Learned estimates of DFT results for real and hypothetical materials (not first-principles results):

Compound	Symmetry	Case	Method	Result
Ba₄O₉Ta₂	P3̄c1	oxygen vacancy diffusion, ion charge: -2, path: the easiest	ML-HSE06 on a learned potential's paths	E_mig 0.59 eV
Nb₃RuS₆	P6₃22	-	ML-r2SCAN+rVV10	G-modulus 85 GPa